# Predictions of a model fitted to DFT for known or invented materials (not calculations)

ML-r²SCAN run on MgCu2Ag (space group P3m1, no. 156) finished: Pugh's ratio B/G = 3.27